# Estimates from a network trained on simulations (not calculations)

With ML-r2SCAN+rVV10 shifted to the HSE06 gap, we obtain for Cs₂CdF₄ in I4/mmm a Abbe number of 73.

Calculations on Sr₉Co₂Zn₄O₁₄ in C2/m with ML-DFT-r2SCAN yield a hole Frohlich coupling of 7.5.